Estimates from a network trained on simulations:

- GdAsO4 (I41/amd), Y on Gd's site, in the growth that favours it most: ML-r2SCAN with HSE06 band edges (remark: further charges may be stable) ΔHf (EF = E_VBM + Eg/2) -0.1 eV
- amorphous Hf58La28Sr14 oxide: ML-r2SCAN+rVV10 (remark: a learned potential made the glass) E_form -3.7 eV atom⁻¹
- GaAsSb (25% Sb)–In0.0625Al0.625Ga0.3125As0.875Sb0.125 heterointerface, (001) orientation, at the in-plane lattice constant of GaAs: ML-HSE06+SOC (remark: this method failed a lab check) ΔEc (In0.0625Al0.625Ga0.3125As0.875Sb0.125 relative to GaAs0.75Sb0.25) 0.2 eV
- β-Al0.75In0.25GaO3–β-(Al0.75In0.25)2O3 heterointerface, (010) orientation, at the in-plane lattice constant of β-Al0.25Ga1.75O3: an ML model of a dielectric-dependent hybrid+SOC (remark: this method failed a lab check) ΔEc (β-Al1.5In0.5O3 relative to β-Al0.75In0.25GaO3) 0.3 eV